melt-quenched amorphous Si0.7Zr0.15Hf0.15O2 / ML-r2SCAN+rVV10 (remark: a learned potential made the glass) / density ρ 3.5 g/cc
Sb3AgSiTe7 in P63 / ML-r2SCAN+rVV10 (remark: without LO-TO splitting) / highest phonon wavenumber at q = 0 (without LO–TO splitting) 353 cm-1
Na6Li4Sc5Tl5O30 in P1 / ML-r2SCAN meta-GGA / formation energy -1.7 eV atom⁻¹
C4H8CuO6 in P-1 / ML-r2SCAN+rVV10 / average electron effective mass 23 m₀